Estimates, from a fitted model

# ML-estimated thermal conductivity [W/(m K)]; ML-estimated bulk modulus B [GPa]
Sb2AsBr15 | 0.59, 8.7
Ba<sub>4</sub>Tm<sub>2</sub>CoGe<sub>4</sub> | 0.77, 41.0
Cs0.9Rb0.1F (Fm-3m) | 0.66, 25.2
Mg3Al2Cu2F16 | 3.3, 77
Rb2SMoO6 | 1.3, 22.1
ordered Cd<sub>2</sub>Ge<sub>0.25</sub>Sn<sub>0.75</sub> | 23, 50
Rb3In2I6Cl3 | 0.37, 12.0
GeS<sub>0.22</sub>O<sub>0.78</sub> | 2.5, 37.4
Ag0.25Tl0.75AsS2 | 0.56, 21.9
PrRb6KSe5 | 0.68, 19.2
HfSbSn | 19, 95
potassium yttrium sulfate | 2.5, 46.8
HfSb<sub>3</sub> | 11, 80
Cs<sub>6</sub>GaTe<sub>2</sub>AgS<sub>3</sub> | 0.40, 17.7
KFe<sub>5</sub>Se<sub>8</sub> | 2.0, 26.6
Ga<sub>0.1</sub>Ag<sub>0.1</sub>Te<sub>2</sub>In<sub>0.9</sub>Cu<sub>0.88</sub> | 2.3, 42.3
ZrNiAs | 8, 150
Sm<sub>2</sub>In<sub>2</sub>Tb<sub>2</sub>Ge<sub>6</sub>O<sub>21</sub> | 2.7, 139
Nd2Ge2O7 | 2.2, 133
Tl2Zn3Se4 | 0.8, 33.4
Ca<sub>2</sub>TbAl<sub>2</sub>Si<sub>4</sub> | 14, 69
Lu<sub>1.11</sub>Yb<sub>0.89</sub>Si<sub>2</sub>O<sub>7</sub> | 4.9, 151
MgO<sub>4</sub>Se | 5.2, 62
germanium carbide | 536, 198
TaCu<sub>3</sub>S<sub>2</sub>Se<sub>2</sub> | 2.9, 43.6
Sr<sub>3</sub>As<sub>2</sub>Se<sub>8</sub> | 0.9, 33.1
CaGeP2 | 7.3, 55
LiCoSn (F-43m) | 14, 68
Ba<sub>0.79</sub>Sr<sub>0.21</sub>F<sub>2</sub> | 3.1, 60
Rb<sub>5</sub>Fe<sub>2</sub>Cl<sub>11</sub> | 1.1, 17.5
LiNbSe<sub>3</sub> | 1.3, 42.7
SrSeMn2O8 | 2.3, 65